Machine-learning estimates, not calculations

Calculations on CoAl(110)/YVO$_4$(100) with ML-predicted r2SCAN+rVV10 (remark: this method failed a lab check: a work of adhesion's change between two substrates) yield a work of separation W$_{sep}$ of 1 J/m2.